Approximate values from a learned model for real and hypothetical materials:

Calculations on cubic CdSe(110)/Bi2In4S9(100) with ML-r2SCAN+rVV10 (remark: this method failed a lab check) yield a work of separation per unit area of 0.4 J/m². With ML-r2SCAN+rVV10, we obtain for YPtSb(110)/SnSe(100) [Pnma] (remark: this method failed a lab check) a work of separation per unit area of 0.9 J/m². With ML-r2SCAN+rVV10, we obtain for Ag5SbS4(110)/LaCuOSe(100) (remark: this method failed a lab check) a work of separation per unit area of 0.7 J/m². Calculations on Fm-3m Xe(111) on Fm-3m BaSe(100) with ML-r2SCAN+rVV10 (remark: this method failed a lab check) yield a work of separation per unit area of 0.2 J/m². With ML-r2SCAN+rVV10, we obtain for cubic CdS(100)/Ge(110) (remark: this method failed a lab check) a work of separation per unit area of 1.3 J/m². With ML-r2SCAN+rVV10, we obtain for Fm-3m HgF2(110) on I4/mmm ReGa3(101) (remark: this method failed a lab check) a work of separation per unit area of 2.7 J/m². With ML-r2SCAN+rVV10, we obtain for InGaZnO4(11-20)/LiAlSi(100) (remark: this method failed a lab check) a work of separation per unit area of 2.0 J/m². With ML-r2SCAN+rVV10, we obtain for Ba3As2O8(01-12)/HfSiO4(101) (remark: this method failed a lab check) a work of separation per unit area of 1.6 J/m². With ML-r2SCAN+rVV10, we obtain for YH2(111)/MoO3(100) (remark: this method failed a lab check) a work of separation per unit area of 2.7 J/m². With ML-r2SCAN+rVV10, we obtain for Ca(100)/Y5Si3(10-10) (remark: this method failed a lab check) a work of separation per unit area of 1.5 J/m². With ML-r2SCAN+rVV10, we obtain for Sr(10-11)/Na3OCl(100) (remark: this method failed a lab check) a work of separation per unit area of 1.0 J/m². With ML-r2SCAN+rVV10, we obtain for RbErO2(10-14)/DyScS3(100) [Pnma] (remark: this method failed a lab check) a work of separation per unit area of 0.8 J/m². Calculations on BaSe3(100)/La2Pd2O5(100) with ML-r2SCAN+rVV10 (remark: this method failed a lab check) yield a work of separation per unit area of 0.8 J/m². Calculations on Fm-3m Li2Te(111) on P21/c Ca2TiO4(010) with ML-r2SCAN+rVV10 (remark: this method failed a lab check) yield a work of separation per unit area of 0.9 J/m². With ML-r2SCAN+rVV10, we obtain for Fd-3m Si(100) on Fm-3m ErAs(100) (remark: this method failed a lab check) a work of separation per unit area of 1.4 J/m². With ML-r2SCAN+rVV10, we obtain for AlN(11-20)/Ca3V2O8(201) (remark: this method failed a lab check) a work of separation per unit area of 1.5 J/m². Calculations on trigonal GeO2(10-10)/tetragonal MoO2(100), coincidence cell 3 with ML-r2SCAN+rVV10 (remark: this method failed a lab check) yield a work of separation per unit area of 2.6 J/m². With ML-r2SCAN+rVV10, we obtain for PtCoO2(0001)/Si(100) (remark: this method failed a lab check) a work of separation per unit area of 5.7 J/m². With ML-r2SCAN+rVV10, we obtain for Nb2B3(010)/Mg2Si(110) (remark: this method failed a lab check) a work of separation per unit area of 2.6 J/m². Calculations on Pm-3m SrTiO3(100) on Fm-3m LiI(110) with ML-r2SCAN+rVV10 (remark: this method failed a lab check) yield a work of separation per unit area of 0.7 J/m². With ML-r2SCAN+rVV10, we obtain for LaCuO3(10-14)/rhombohedral BaTiO3(11-20) (remark: this method failed a lab check) a work of separation per unit area of 2.5 J/m². Calculations on V(100)/Sr3As4(010) with ML-r2SCAN+rVV10 (remark: this method failed a lab check) yield a work of separation per unit area of 2.4 J/m². Calculations on Mo2N(001)/CaHI(001), coincidence cell 2 with ML-r2SCAN+rVV10 (remark: this method failed a lab check) yield a work of separation per unit area of 0.5 J/m². Calculations on TaC(100)/BiAlO3(11-20) with ML-r2SCAN+rVV10 (remark: this method failed a lab check) yield a work of separation per unit area of 2.0 J/m². With ML-r2SCAN+rVV10, we obtain for CuAu(101)/LaRu2(111) (remark: this method failed a lab check) a work of separation per unit area of 2.4 J/m². With ML-r2SCAN+rVV10, we obtain for ScAl3(111)/hexagonal ZnS(0001)A [4H polytype] (remark: this method failed a lab check) a work of separation per unit area of 1.4 J/m². With ML-r2SCAN+rVV10, we obtain for YH2(110)/AlInN2(100) [wurtzite (11-20)] (remark: this method failed a lab check) a work of separation per unit area of 2.0 J/m². Calculations on WSi2(110)/ZnSnF6(01-12) with ML-r2SCAN+rVV10 (remark: this method failed a lab check) yield a work of separation per unit area of 0.8 J/m². Calculations on NdSe(100)/BeTe(100), coincidence cell 2 with ML-r2SCAN+rVV10 (remark: this method failed a lab check) yield a work of separation per unit area of 1.0 J/m². With ML-r2SCAN+rVV10, we obtain for Si(110)/InSe(0001) [P6_3/mmc] (remark: this method failed a lab check) a work of separation per unit area of 0.5 J/m². With ML-r2SCAN+rVV10, we obtain for Y2C(10-14)/Au(100), coincidence cell 2 (remark: this method failed a lab check) a work of separation per unit area of 3.0 J/m². Calculations on RuAl2(101)/TiSi2(010) [Cmcm] with ML-r2SCAN+rVV10 (remark: this method failed a lab check) yield a work of separation per unit area of 3.2 J/m².